According to ML-HSE06, Si₀.₆₈Sc₀.₂₃Ti₀.₀₉OxNy glass (N/(N+O) = 0.06) (remark: a learned potential made the glass) has a predicted gap with tail states of 4.2 eV.

According to ML-r2SCAN, Mg₀.₇₁Ti₀.₂₉O₁.₂₉ glass (remark: a learned potential made the glass) has a predicted gap with tail states of 3.3 eV.

According to ML-HSE06, amorphous Si53Al25Sr22 oxide (remark: a learned potential made the glass) has a predicted gap with tail states of 5.5 eV.

According to ML-HSE06, amorphous La45Y27Si16Cr12 oxide (remark: a learned potential made the glass) has a predicted gap with tail states of 4.5 eV.

According to ML-HSE06, amorphous Si64Nb36 oxide (remark: a learned potential made the glass) has a predicted gap with tail states of 4.9 eV.

At the ML-HSE06 level, amorphous Sc60Te40 oxynitride with 11% N (remark: a learned potential made the glass) shows a predicted gap with tail states of 3.5 eV.

According to ML-r²SCAN+D3, As₃₅S₄₆Se₁₉ glass (remark: a learned potential made the glass) has a predicted gap without tail states of 1.9 eV.

At the ML-HSE06 level, amorphous Si84Y16 oxynitride with 18% N (remark: a learned potential made the glass) shows a predicted gap with tail states of 4.8 eV.

According to ML-HSE06, Al₀.₄₈Si₀.₃₉Ti₀.₁₃O₁.₇₆ glass (remark: a learned potential made the glass) has a predicted gap with tail states of 4.5 eV.

According to ML-HSE06, tellurium scandium strontium oxide glass (Sc/(Te+Sc+Sr) = 0.42, Sr/(Te+Sc+Sr) = 0.06) (remark: a learned potential made the glass) has a predicted gap with tail states of 3.9 eV.

According to ML-r²SCAN+D3, amorphous Ga12Sb12Se46Te30 (remark: a learned potential made the glass) has a predicted gap without tail states of 1.1 eV.

According to ML-r²SCAN+D3, S₁₉Sb₈Si₇Te₆₆ glass (remark: a learned potential made the glass) has a predicted gap without tail states of 1.1 eV.

According to ML-r2SCAN, Si₀.₅₅La₀.₃₆Ti₀.₀₉O₁.₈₂ glass (remark: a learned potential made the glass) has a predicted gap with tail states of 3.7 eV.

At the ML-HSE06 level, Ge₀.₆₂Y₀.₁₅Al₀.₁₅Ti₀.₀₈OxNy glass (N/(N+O) = 0.25) (remark: a learned potential made the glass) shows a predicted gap with tail states of 3.7 eV.

According to ML-r2SCAN, amorphous Sc46Si34Cu20 oxynitride with 40% N (remark: a learned potential made the glass) has a predicted gap with tail states of 2.7 eV.

According to ML-r²SCAN+D3, amorphous Sb22Ge32Si13S28Se5 (remark: a learned potential made the glass) has a predicted gap without tail states of 1.3 eV.

According to ML-r²SCAN+D3, As₃₉Se₄₁Te₂₀ glass (remark: a learned potential made the glass) has a predicted gap without tail states of 1.4 eV.

According to ML-r2SCAN, amorphous Sb61Al39 oxynitride with 12% N (remark: a learned potential made the glass) has a predicted gap with tail states of 2.5 eV.

At the ML-HSE06 level, Si₀.₆₈Ti₀.₂₆La₀.₀₆OxNy glass (N/(N+O) = 0.1) (remark: a learned potential made the glass) shows a predicted gap with tail states of 3.7 eV.

At the ML-HSE06 level, amorphous Si56Ta39Sc5 oxide (remark: a learned potential made the glass) shows a predicted gap with tail states of 5.1 eV.

According to ML-HSE06, amorphous Sb21As7Ga16S35Te21 (remark: a learned potential made the glass) has a predicted gap without tail states of 1.8 eV.

According to ML-HSE06, Sn₀.₇₈Si₀.₂₂O₂ glass (remark: a learned potential made the glass) has a predicted gap with tail states of 3.7 eV.

According to ML-HSE06, Ge₁₂Si₂₄Te₆₄ glass (remark: a learned potential made the glass) has a predicted gap without tail states of 1.6 eV.

At the ML-HSE06 level, Si₀.₆₆Y₀.₃₄OxNy glass (N/(N+O) = 0.39) (remark: a learned potential made the glass) shows a predicted gap with tail states of 4.4 eV.